Machine-learning estimates, not calculations

formula & symmetry & case & theory & remark & result \\
\hline
orthorhombic yttrium trifluoride & - & diffusion of F-site S via F vacancies, charge state 0 & surrogate DFT (r2SCAN) & - & migration barrier 1.19 eV \\
zinc-blende Si$_{0.5}$Ge$_{0.5}$ & - & $\mathrm{As_{Si}}$-$\mathrm{K_{Ge}}$ complex, an ordered alloy & ML-hybrid DFT (HSE06) & - & pair binding energy ($\mathrm{As_{Si}}^{+}$ + $\mathrm{K_{Ge}}^{+}$ -> ($\mathrm{As_{Si}}$–$\mathrm{K_{Ge}}$)$^{2+}$, energy released on pairing) 0.41 eV \\
carbon & Fd$\bar{3}$m & $\mathrm{Ga_{C}}$-$\mathrm{V_{C}}$ complex & ML-hybrid DFT (HSE06) & shallow levels aren't counted & double acceptor level (-/2-) above E$_v$ 3.34 eV \\
α-aluminium oxide & R$\bar{3}$c & $\mathrm{Zr_{Al}}$-$\mathrm{C_{i}}$ complex & surrogate hybrid DFT (HSE06) & shallow levels aren't counted & donor level (+/0) above E$_v$ 4.34 eV \\
magnesia & Fm$\bar{3}$m & $\mathrm{P_{Mg}}$-$\mathrm{H_{i}}$ complex & surrogate hybrid DFT (HSE06) & shallow levels aren't counted & double acceptor level (-/2-) above E$_v$ 5.77 eV \\
4H-silicon carbide & - & $\mathrm{Zn_{Si}}$-$\mathrm{V_{Si}}$ complex & ML-hybrid DFT (HSE06) & - & pair binding energy (neutral defects, energy released on pairing) 0.94 eV \\
zinc-blende boron arsenide & - & interstitial Si diffusion, charge state +1 & ML-estimated DFT (r2SCAN) & - & migration barrier 1.49 eV \\
wurtzite gallium(III) nitride & P6$_3$mc & $\mathrm{Si_{Ga}}$-$\mathrm{V_{Ga}}$ complex & estimated hybrid DFT (HSE06) & - & pair binding energy (neutral defects, energy released on pairing) 2.66 eV \\
zinc-blende indium(III) phosphide & - & interstitial Al diffusion, charge state +1 & ML-estimated hybrid DFT (HSE06) & - & migration barrier 1.2 eV \\
zinc-blende gallium(III) phosphide & F$\bar{4}$3m & $\mathrm{Se_{P}}$-$\mathrm{K_{i}}$ complex & ML-hybrid DFT (HSE06) & - & pair binding energy ($\mathrm{Se_{P}}^{+}$ + $\mathrm{K_{i}}^{+}$ + 2 e⁻ -> ($\mathrm{Se_{P}}$–$\mathrm{K_{i}}$)$^{0}$, energy released on pairing) -0.13 eV \\
Si2N2O & Cmc21 & Sc on Si's site next to Te on N's site & ML-predicted hybrid DFT (HSE06) & shallow levels aren't counted & triple donor level (3+/2+) above E$_v$ 0.31 eV \\
A-lanthanum(III) oxide & - & $\mathrm{C_{O}}$-$\mathrm{V_{La}}$ complex & ML-predicted hybrid DFT (HSE06) & - & pair binding energy ($\mathrm{C_{O}}^{2+}$ + $\mathrm{V_{La}}^{3-}$ -> ($\mathrm{C_{O}}$–$\mathrm{V_{La}}$)$^{-}$, energy released on pairing) 2.27 eV \\
anatase (titania) & - & $\mathrm{Mn_{Ti}}$-$\mathrm{Fe_{i}}$ complex & surrogate hybrid DFT (HSE06) & - & pair binding energy ($\mathrm{Mn_{Ti}}^{0}$ + $\mathrm{Fe_{i}}^{+}$ -> ($\mathrm{Mn_{Ti}}$–$\mathrm{Fe_{i}}$)$^{+}$, energy released on pairing) 0.39 eV \\
IGZO & P2/m & $\mathrm{Li_{Ga}}$-$\mathrm{Re_{Zn}}$ complex, an ordered alloy & estimated hybrid DFT (HSE06) & shallow levels aren't counted & donor level (+/0) above E$_v$ 2.34 eV \\
zinc-blende ZnS & - & $\mathrm{Sc_{Zn}}$-$\mathrm{Ti_{Zn}}$ complex & estimated hybrid DFT (HSE06) & - & pair binding energy ($\mathrm{Sc_{Zn}}^{+}$ + $\mathrm{Ti_{Zn}}^{2+}$ -> ($\mathrm{Sc_{Zn}}$–$\mathrm{Ti_{Zn}}$)$^{3+}$, energy released on pairing) -0.72 eV \\
diamond cubic Si & Fd-3m & Ca on Si's site next to vanadium (V, which isn't a vacancy) on Si's site & surrogate hybrid DFT (HSE06) & - & pair binding energy ($\mathrm{Ca_{Si}}^{0}$ + $\mathrm{vanadium_{Si}}^{+}$ -> ($\mathrm{Ca_{Si}}$–$\mathrm{vanadium_{Si}}$)$^{+}$, energy released on pairing) 1.22 eV \\
w-aluminum nitride & - & $\mathrm{Y_{Al}}$-$\mathrm{Li_{i}}$ complex & surrogate hybrid DFT (HSE06) & shallow levels aren't counted & transition level (+/-) below E$_c$ 0.36 eV \\
cubic indium sesquioxide & - & $\mathrm{C_{O}}$-$\mathrm{Se_{O}}$ complex & ML-estimated hybrid DFT (HSE06) & - & pair binding energy ($\mathrm{C_{O}}^{4+}$ + $\mathrm{Se_{O}}^{0}$ -> ($\mathrm{C_{O}}$–$\mathrm{Se_{O}}$)$^{4+}$, energy released on pairing) 0.47 eV \\
diamond-cubic germanium & Fd$\bar{3}$m & $\mathrm{C_{Ge}}$-$\mathrm{Sb_{Ge}}$ complex & ML-hybrid DFT (HSE06) & - & pair binding energy ($\mathrm{C_{Ge}}^{0}$ + $\mathrm{Sb_{Ge}}^{+}$ + 2 e⁻ -> ($\mathrm{C_{Ge}}$–$\mathrm{Sb_{Ge}}$)$^{-}$, energy released on pairing) 0.13 eV \\
monoclinic hafnium dioxide & P2$_1$/c & $\mathrm{P_{O}}$-$\mathrm{Ta_{Hf}}$ complex & ML-hybrid DFT (HSE06) & - & pair binding energy (Fermi level at the conduction band minimum, energy released on pairing) 0.34 eV \\
2H-tungsten disulphide & P6$_3$/mmc & $\mathrm{In_{W}}$-$\mathrm{N_{S}}$ complex & surrogate hybrid DFT (HSE06) & shallow levels aren't counted & triple acceptor level (2-/3-) above E$_v$ 1.21 eV \\
hafnon (hafnium orthosilicate) & - & $\mathrm{Cd_{Si}}$-$\mathrm{Na_{Hf}}$ complex & ML-hybrid DFT (HSE06) & shallow levels aren't counted & double donor level (2+/+) above E$_v$ 0.02 eV \\
ordered Hf$_{0.5}$Zr$_{0.5}$O$_2$ & Pc & $\mathrm{La_{Zr}}$-$\mathrm{Si_{O}}$ complex, an ordered alloy & ML-estimated hybrid DFT (HSE06) & shallow levels aren't counted & triple acceptor level (2-/3-) below E$_c$ 1.75 eV \\
tetragonal stannous oxide & - & diffusion of O-site S via O vacancies, charge state +2 & ML-estimated DFT (r2SCAN) & - & migration barrier 1.45 eV \\
beta-silicon nitride & - & $\mathrm{Ag_{Si}}$-$\mathrm{Ga_{Si}}$ complex & estimated hybrid DFT (HSE06) & - & pair binding energy (neutral defects, energy released on pairing) 0.48 eV \\
monoclinic ZrO2 & P21/c & Ti on Zr's site next to interstitial Cu & ML-estimated hybrid DFT (HSE06) & shallow levels aren't counted & acceptor level (0/-) above E$_v$ 4.76 eV \\
wurtzite zinc(II) oxide & P6$_3$mc & $\mathrm{Li_{Zn}}$-$\mathrm{Te_{O}}$ complex & ML-hybrid DFT (HSE06) & - & pair binding energy ($\mathrm{Li_{Zn}}^{0}$ + $\mathrm{Te_{O}}^{2+}$ + 2 h⁺ -> ($\mathrm{Li_{Zn}}$–$\mathrm{Te_{O}}$)$^{4+}$, energy released on pairing) 3.29 eV \\
ceria (cerium(IV) oxide) & - & $\mathrm{C_{O}}$-$\mathrm{Ga_{Ce}}$ complex & estimated hybrid DFT (HSE06) & shallow levels aren't counted & transition level (3+/+) below E$_c$ 1.06 eV \\
rutile stannic oxide & - & $\mathrm{As_{Sn}}$-$\mathrm{N_{O}}$ complex & surrogate hybrid DFT (HSE06) & shallow levels aren't counted & transition level (6+/4+) above E$_v$ 0.41 eV \\
bulk 2H-molybdenum(IV) sulfide & - & interstitial Sc diffusion, charge state +1 & estimated hybrid DFT (HSE06) & - & migration barrier 1.39 eV \\
alpha-quartz SiO2 & P3221 & Be on Si's site next to interstitial C & surrogate hybrid DFT (HSE06) & - & pair binding energy ($\mathrm{Be_{Si}}^{0}$ + $\mathrm{C_{i}}^{+}$ -> ($\mathrm{Be_{Si}}$–$\mathrm{C_{i}}$)$^{+}$, energy released on pairing) 5.51 eV \\
rhombohedral lanthanum aluminum oxide & R$\bar{3}$c & $\mathrm{Ta_{Al}}$-$\mathrm{Na_{i}}$ complex & surrogate hybrid DFT (HSE06) & - & pair binding energy ($\mathrm{Ta_{Al}}^{2+}$ + $\mathrm{Na_{i}}^{+}$ -> ($\mathrm{Ta_{Al}}$–$\mathrm{Na_{i}}$)$^{3+}$, energy released on pairing) -0.16 eV \\